Estimates for ideal, clean interfaces

Within surrogate r2SCAN+rVV10, P-31m PbSb2O6(10-11) on I-42d CuGaTe2(110) is found to have an ideal work of separation (W_sep) of 0.42 J/m^2.

Cmcm Pd3S(110) on Pm-3m FeNi3(100) was studied in surrogate r2SCAN+rVV10, where its ideal work of separation (W_sep) equals 3.73 J/m^2.

Within surrogate r2SCAN+rVV10, Fd-3m YPt2(111) on I4/mcm Ni2B(110) is found to have an ideal work of separation (W_sep) of 3.74 J/m^2.

Pm-3m Ti3AlC(100) on I4/mmm Pt2Si(112) was studied in surrogate r2SCAN+rVV10, where its ideal work of separation (W_sep) equals 3.55 J/m^2.

Fm-3m ThP(100) on Fm-3m PbS(100) was studied in surrogate r2SCAN+rVV10 (remark: this method failed a lab check: work of separation), where its ideal work of separation (W_sep) equals 1.47 J/m^2.

Pbcn W2C(101) on I4/mcm CoSn2(100) was studied in surrogate r2SCAN+rVV10, where its ideal work of separation (W_sep) equals 2.9 J/m^2.

P-3m1 Ba5Nb4O15(0001) on R-3m Ba3As2O8(0001) was studied in surrogate r2SCAN+rVV10, where its ideal work of separation (W_sep) equals 1.52 J/m^2.

Within surrogate r2SCAN+rVV10, Ce(111) deposited on NaF(001) (remark: this method failed a lab check: a work of adhesion's change between two substrates) is found to have a separation work of 0.48 J/m^2.

Within surrogate r2SCAN+rVV10, Cmcm SrSn(010) on I4/mmm TiGa3(101) is found to have an ideal work of separation (W_sep) of 1.24 J/m^2.

R-3 CaPtF6(11-20) on Pnma ThSe2(001) was studied in surrogate r2SCAN+rVV10, where its ideal work of separation (W_sep) equals 1.33 J/m^2.

Within surrogate r2SCAN+rVV10, F-43m ZnS(100) on P4/nmm PrSF(001) is found to have an ideal work of separation (W_sep) of 0.95 J/m^2.

Cmcm CaSO4(100) on F-43m TbNiSb(110) was studied in surrogate r2SCAN+rVV10, where its ideal work of separation (W_sep) equals 1 J/m^2.